Neural-network predictions for possibly hypothetical materials (not simulated directly):

According to ML-r²SCAN+rVV10, a Mo (110) contact to 1L-PbI₂ has a work of adhesion W_adh for rigid separation of 2.1 J/m^2.